Values estimated by a neural network for possibly hypothetical materials (not simulated directly)

Within ML-DFT-HSE06, Mn3Fe2O7 [Cmc21] is found to have an ε_∞ of 6.55.